| crystal | symmetry | functional | estimated E_gap [eV] |
|---|---|---|---|
| UO2(H3AsO2)(H2AsO2)2 | Pmc2_1, #26 | ML-hybrid DFT (HSE06) | 4.03 |